Machine-learning estimates, not calculations

Task: estimate the ML-estimated HSE06 result for Re on Hf's site next to interstitial H in monoclinic HfO2 in P21/c.
Answer: binding energy of the complex formed via Re_Hf(+1) + H_i(-1) → Re_Hf–H_i(0) 0.82 eV

Task: estimate the surrogate HSE06 result for Mo on Ga's site next to N on O's site in β-Ga2O3 in C2/m.
Answer: stabilization energy of the pair in Mo_Ga(+1) + N_O(-1) → Mo_Ga–N_O(0) 0.84 eV